# Estimates from a network trained on simulations for possibly hypothetical materials (not first-principles results)

Co10Ni12Ag3Pt in P2/c, neutral Ag vacancy, Ag-rich; ML-r2SCAN; formation energy E<sub>f</sub>: 0.9 eV
RaBeTa2O7 in Immm, Ra and Be on each other's sites, charge: 0; ML-r2SCAN; formation energy of a pair of neighbouring anti-site defects: 5.3 eV
tetragonal SiPd<sub>2</sub>Ge<sub>2</sub> in #139, (112)-oriented surface; ML-r2SCAN; E<sub>vac</sub> − E<sub>F</sub>: 4.7 eV
non-crystalline hafnium lutetium oxynitride (Lu/(Hf+Lu) = 0.38, N/(N+O) = 0.5); ML-r2SCAN+rVV10 (remark: a learned potential made the glass); elastic modulus (E): 145 GPa
rhombohedral TlScCF<sub>2</sub> in #160, temp. 300 K; ML-r2SCAN; isotopically pure lattice thermal conductivity: 4 W m⁻¹ K⁻¹
film of ZnWO<sub>4</sub>(010) on CaF<sub>2</sub>(111); ML-r2SCAN+rVV10 with HSE06 band edges; E<sub>v</sub>(ZnWO<sub>4</sub>) - E<sub>v</sub>(CaF<sub>2</sub>): 1.9 eV
Ca<sub>5</sub>Ge<sub>3</sub> deposited on Si(001), with interfacial Ge; ML-r2SCAN; interface energy per unit area: 0.2 J/m²
monoclinic Y(SH)S in #11; ML-r2SCAN+rVV10; compression modulus: 47 GPa